Task: estimate the ML-r2SCAN result for a neutral Te vacancy defect (VTe) in CuAg$_2$SbTe$_4$ [I$\bar{4}$2m] (Te-rich chemical potentials).
Answer: formation energy 0.88 eV

Q: What does ML-HSE06 on a learned potential's paths give for Cu vacancy ($\mathrm{v_{Cu}}$) diffusion in Pb$_2$CoCdCu$_4$S$_8$ [P$\bar{4}$2m] (ion charge: 1, path: the easiest)?
A: The migration barrier is 1.02 eV.

Q: What does ML-r2SCAN+rVV10 give for the (401) surface of copper molybdenum chloride Cu$_2$MoCl$_6$ [C2/m]?
A: The surface energy is 0.21 J/m².

Q: What does ML-r2SCAN give for CdZnTe$_2$(001) with a V$_3$Pt overlayer?
A: The interface energy is 1.27 J/m².

Q: What does ML-r2SCAN with HSE06 band edges give for a P atom occupying a Gd lattice site (PGd) in sodium gadolinium yttrium selenide Na$_2$GdYSe$_4$ [R$\bar{3}$m] (remark: further charges may be stable)?
A: The transition level above valence band (+1/0) is 0.82 eV.

Q: What does ML-r2SCAN+rVV10 give for bcc Li(110) on fluorite CaF$_2$(110) (remark: this method failed a lab check)?
A: The work of separation is 0.72 J/m².

Q: What does ML-HSE06 give for Al$_4$Sb$_3$N [P$\bar{4}$3m]?
A: The predicted band gap is 0.00 eV.

Q: What does ML-r2SCAN give for the hafnium gallium silicide Hf$_2$GaSi [P2$_1$/m]?
A: The phonon-limited resistivity at 300 K is 19.6 μΩ cm.

Q: What does ML-r2SCAN+rVV10 give for a-Zr$_{0.57}$P$_{0.29}$Al$_{0.14}$O$_{2.075}$ (remark: a learned potential made the glass)?
A: The formation energy is -3.25 eV/atom.

Q: What does ML-r2SCAN give for CaLu2O4 [Pnma]?
A: The mean linear thermal expansion at 300 K is 11.1 ppm/K.

Q: What does ML-r2SCAN+rVV10 give for Ba$_2$Tl$_2$GeSe$_5$ [I4/mcm]?
A: The predicted band gap is 0.89 eV.

Q: What does ML-r2SCAN give for the barium titanium magnesium germanide Ba$_2$Ti$_4$MgGe$_3$ [P4/mmm]?
A: The formation energy is -0.45 eV per atom.

Q: What does ML-r2SCAN+rVV10 give for Cu(001) in contact with TiSi(210) (remark: this method failed a lab check)?
A: The work of separation is 3.04 J/m².

Task: estimate the ML-r2SCAN result for NaSbAu$_2$S$_6$ [P2$_1$].
Answer: electron effective mass 1.11 electron masses

Q: What does ML-HSE06 + SOC give for the In$_{0.0625}$Al$_{0.75}$Ga$_{0.1875}$Sb/AlSb heterojunction, coherently strained to (001)-oriented InAs (remark: this method failed a lab check)?
A: The hole barrier from the first layer into the second is 0.15 eV.

Q: What does ML-RPBE give for the (310) surface of CaLa2Zr9Ir8Rh4 [C2]?
A: The adsorption energy of CO by RPBE is -2.12 eV.